ML estimates:

When FeTiSn(PO4)3 in R3c, no. 161 is calculated with ML-r2SCAN+U, with HSE06's ε∞, the static k value is 10.0.
When Cs4U2V2O13 in Pmmn, no. 59 is calculated with ML-PBE0, the ion-clamped dielectric constant is 3.01.
We ran ML-DFT (r2SCAN) on Cs2ZrO3(111) in Cmce, no. 64 and found that its surface energy σ is 0.32 J/m2.
We ran ML-hybrid DFT (HSE06) on N_{O} in CaGeSiO5 in C2/c, no. 15 (remark: further charges may be stable) and found that its ε(0/-1) − Ev is 2.38 eV.